Estimates, from a fitted model

# ML-estimated thermal conductivity λ [W/(cm K)]
As3Al5O12 0.043
strontium lanthanum fluoride (Sr<sub>2</sub>LaF<sub>7</sub>) 0.022
O<sub>8</sub>RbSmW<sub>2</sub> 0.025
VAgP<sub>1.9</sub>As<sub>0.1</sub>Se<sub>6</sub> 0.016
MgCd3Cu2SnSe7 0.013
SbSiZr 0.29
LaAgSe2 0.009
Bi<sub>3</sub>Br<sub>3</sub>Mn<sub>2</sub>O<sub>11</sub>Sc<sub>4</sub> 0.017